These calculated values have been blurred a little, so none is exact.

The ε(0/-2) − Ev obtained with approximate r²SCAN for the fluorine-hydrogen pair (F(O)–H(i)) in sinoite (Si2N2O) (remark: the host may rearrange around F_O–H_i(0)) is about 4.32 eV.
For S on O's site next to a vacancy of O in wurtzite ZnO (P63mc), the ε(+2/0) − Ev at the approximate HSE level of theory is 1.76 eV.
The approximate HSE prediction for the ε(+2/0) − Ev of the tellurium-vacancy pair (Te(P)–V(P)) in GaP (remark: Te_P–v_P can rearrange into a lower defect) is about 0.7 eV.
For a system consisting of the silicon-hydrogen pair (Si(Ge)–H(i)) in Ge, the approximate r²SCAN ε(+1/-1) − Ev is about -0.18 eV.
Within the approximate r²SCAN approximation, the ε(-3/-4) − Ev for the beryllium-magnesium pair (Be(Si)–Mg(Si)) in 4H-SiC (remark: Be_Si–Mg_Si(-4) may not be converged) takes the value 1.92 eV.
This section concerns the boron-vacancy pair (B(Ga)–V(Ga)) in GaN (remark: B_Ga–v_Ga can rearrange into a lower defect), whose ε(-2/-3) − Ev in approximate r²SCAN is about 1.47 eV.
With exchange and correlation described by approximate HSE, the ε(+1/0) − Ev for the aluminum-magnesium pair (Al(Zr)–Mg(Zr)) in monoclinic ZrO2 (P2_1/c) (remark: the host may rearrange around Al_Zr–Mg_Zr(+1); the host may rearrange around Al_Zr–Mg_Zr(0)) is 0.55 eV.
Modelling the calcium-copper pair (Ca(Hf)–Cu(i)) in monoclinic HfO2 (P2_1/c) with approximate PBE0, one finds that the ε(+2/+1) − Ev is 0.88 eV.
Our approximate PBE0 estimate of the ε(+1/-1) − Ev for the germanium-vacancy pair (Ge(Ga)–V(O)) in β-Ga2O3 (C2/m) (remark: at or just beyond a band edge in HSE06) is 4.42 eV.
Approximate r²SCAN | the lanthanum-scandium pair (La(Hf)–Sc(Hf)) in monoclinic HfO2 (remark: the host may rearrange around La_Hf–Sc_Hf(+1); a lower state of La_Hf–Sc_Hf(+1) may be missing; the host may rearrange around La_Hf–Sc_Hf(0)) | ε(+1/0) − Ev | about 0.30 eV
For a gallium substitutional on phosphorus (Ga(P)) in InP (remark: Ga_P(+1) can rearrange into a lower defect), the ε(+4/+1) − Ev at the approximate HSE level of theory is 0.27 eV.
For the ε(+1/0) − Ev for the fluorine-nitrogen pair (F(O)–N(O)) in rutile SnO2 (P4_2/mnm), the approximate PBE0 value is 2.07 eV.
